Surrogate-model predictions

Zn(10-10) grown on Sr3P2O8(01-15) was studied in estimated r²SCAN+rVV10 (remark: this method failed a lab check: work of separation), where its work of separation (WoS) equals 0.66 J/m².

K2NiF4-type Sr2TiO4(001) covered by Be(0001) was studied in estimated r²SCAN+rVV10 (remark: this method failed a lab check: a work of adhesion's change between two substrates), where its interfacial cleavage energy equals 1.12 J/m².

V(110) grown on SrIn2P2(10-10) was studied in estimated r²SCAN+rVV10 (remark: this method failed a lab check: work of separation), where its work of separation (WoS) equals 2.03 J/m².

Within estimated r²SCAN+rVV10, NiAl(111) grown on Nb3Al2C(110) is found to have a work of separation (WoS) of 4 J/m².

ZrB2(10-11) grown on NbBO4(110) was studied in estimated r²SCAN+rVV10 (remark: this method failed a lab check: work of separation), where its work of separation (WoS) equals 1.76 J/m².

Ti(10-10) grown on MgCN2(01-12) was studied in estimated r²SCAN+rVV10 (remark: this method failed a lab check: work of separation), where its work of separation (WoS) equals 1.4 J/m².

Zr(10-10) grown on Nb2GaC(10-10) was studied in estimated r²SCAN+rVV10, where its work of separation (WoS) equals 3.12 J/m².

Cmcm ZrSi2(021) on P63/mmc Lu(10-10) was studied in estimated r²SCAN+rVV10, where its work of separation (WoS) equals 3.47 J/m².

CoGe(100) grown on SnS2(0001) was studied in estimated r²SCAN+rVV10 (remark: this method failed a lab check: work of separation), where its work of separation (WoS) equals 0.93 J/m².

Within estimated r²SCAN+rVV10, Cu6Sn5(001) grown on Sc2S3(001) (remark: this method failed a lab check: work of separation) is found to have a work of separation (WoS) of 0.85 J/m².

Within estimated r²SCAN+rVV10, Im-3m Mo(110) on P63/mmc Ti2InN(0001) is found to have a work of separation (WoS) of 5.2 J/m².

TiH2(112) grown on Ti2AlC(0001) was studied in estimated r²SCAN+rVV10, where its work of separation (WoS) equals 3.06 J/m².

Within estimated r²SCAN+rVV10, ZrB12(100) grown on BaI2(100) (remark: this method failed a lab check: work of separation) is found to have a work of separation (WoS) of 0.53 J/m².

Pa(110) grown on YZn(111) was studied in estimated r²SCAN+rVV10, where its work of separation (WoS) equals 2.73 J/m².

Sb(0001) on ZnF2(100) (rutile structure) was studied in estimated r²SCAN+rVV10 (remark: this method has passed no lab check, and failed one on pairs that react), where its interfacial cleavage energy equals 0.27 J/m².

PdCu3(100) grown on NiO(100) was studied in estimated r²SCAN+rVV10 (remark: this method failed a lab check: work of separation), where its work of separation (WoS) equals 1.35 J/m².

Within estimated r²SCAN+rVV10, orthorhombic perovskite-type CaZrO3(001) covered by Cu(001) (remark: this method failed a lab check: a work of adhesion's change between two substrates) is found to have an interfacial cleavage energy of 1.14 J/m².

WB2(10-12) grown on Cu(110) was studied in estimated r²SCAN+rVV10, where its work of separation (WoS) equals 3.34 J/m².

Within estimated r²SCAN+rVV10, Cr3C(010) grown on ErMg(111) is found to have a work of separation (WoS) of 3.81 J/m².

Within estimated r²SCAN+rVV10, rhombohedral Al2O3(0001) grown on CaMg2Sb2(10-11) is found to have a work of separation (WoS) of 1.49 J/m².

Pd(110) grown on LaYO3(001) was studied in estimated r²SCAN+rVV10 (remark: this method failed a lab check: work of separation), where its work of separation (WoS) equals 1.69 J/m².

Within estimated r²SCAN+rVV10, YOF(01-12) grown on KLaO2(0001) is found to have a work of separation (WoS) of 0.39 J/m².

Within estimated r²SCAN+rVV10, BaS(100) grown on RuAs2(101) is found to have a work of separation (WoS) of 0.78 J/m².

VSi-terminated A15-type V3Si(001) covered by Ca(001) was studied in estimated r²SCAN+rVV10 (remark: this method has passed no lab check, and failed one on pairs that react), where its interfacial cleavage energy equals 2.29 J/m².